Approximate values from a learned model for possibly hypothetical materials (not first-principles results)

When AuGaIn in F-43m is calculated with ML-DFT (r2SCAN), the plasma frequency is 7.80 eV.
We ran ML-DFT (r2SCAN) on the interface between In3Rh and amorphous ZrO2 (remark: a learned potential made the glass) and found that its unrelaxed work of separation is 0.46 J/m².
When amorphous silicon-arsenic-tellurium (10 at.% Si, 11 at.% As and 79 at.% Te) is calculated with ML-r2SCAN+D3 (remark: a learned potential made the glass), the predicted gap without tail states is 1.00 eV.
When cubic Ge(100)/trigonal Te(10-10) is calculated with ML-r2SCAN+rVV10 with HSE06 band edges, the valence offset (film less substrate) is 0.04 eV.
When CoMnNaO4 (010) in Pmmn is calculated with ML-DFT (r2SCAN), the surface energy is 0.65 J/m².
When a film of Tl(0001) on rutile-type MgF2(100) is calculated with ML-r2SCAN+rVV10 (remark: this method failed a lab check), the work of separation is 0.22 J/m².
When Ti on Zn's site in Y2ZnTiO6 in P21/c is calculated with ML-r2SCAN with HSE06 band edges (remark: further charges may be stable), the transition level above valence band (+1/0) is 4.04 eV.
When amorphous Al-Ge-B-O (cation ratio Al:Ge:B = 59:21:20) is calculated with ML-r2SCAN with HSE06's shift (remark: a learned potential made the glass; this method failed a lab check), the predicted Tauc gap is 5.05 eV.
When Sr3MgH8 in P63mc is calculated with ML-r2SCAN and HSE06, the static permittivity is 10.4.
We ran an ML model of a dielectric-dependent hybrid+SOC on the PbTiO3/KNb0.25Ta0.75O3 heterojunction (substrate: SrHf0.5Ti0.5O3(001)) (remark: this method failed a lab check) and found that its electron barrier from the first layer into the second is 0.01 eV.
When the (100) surface of K2GaF5 in P4/mmm is calculated with ML-DFT (r2SCAN), the surface energy is 0.30 J/m².
We ran ML-r2SCAN+rVV10 with HSE06 band edges on the H_{i} defect in CdS in F-43m (remark: further charges may be stable) and found that its transition level above valence band (+1/0) is 2.04 eV.
When amorphous Ge-Ti-Al-O (cation ratio Ge:Ti:Al = 37:36:27) is calculated with ML-DFT (r2SCAN) (remark: a learned potential made the glass), the static dielectric constant is 11.8.
When Al2Ir4LiMg in Cc is calculated with ML-DFT (r2SCAN), the shear modulus is 105 GPa.
When the neutral V_{Ni} defect in GeNbNi in P-62m (Ni-rich) is calculated with ML-DFT (r2SCAN), the defect formation energy is 1.07 eV.
We ran ML-DFT (r2SCAN) on the interface between crystalline Ru3Ta and amorphous Al2O3 (remark: a learned potential made the glass; this method failed a lab check) and found that its effective work function is 4.50 eV.